Machine-learning estimates, not calculations

At the ML-predicted HSE06 level, the Sc_Al-Zr_Al complex in wurtzite AlN shows a E_B (neutral) of 0.35 eV.
According to ML-predicted HSE06, a single Zr atom replacing Ti as a nearest neighbour of a single N atom replacing O in anatase TiO2 (remark: shallow levels aren't counted) has an energy of the +7/+5 transition above the valence band top of 1.39 eV.
At the ML-predicted HSE06 level, a complex of I on the N site and Si on the N site in hexagonal GaN shows a binding energy for E_F pinned at the conduction band's bottom of 0.52 eV.
According to surrogate HSE06, the Mg_C substitutional defect immediately neighbouring interstitial F in cubic diamond (C) has a binding energy (positive if they attract) (Mg_C(+1) + F_i(-1) → Mg_C–F_i(0)) of 3.26 eV.